Machine-learning estimates, not calculations

{"compound": "film of ScPt (110) on TaTe₄ (110)", "method": "estimated r2SCAN+rVV10", "work per unit area to separate the interface into two free surfaces [J/m^2]": 1.4}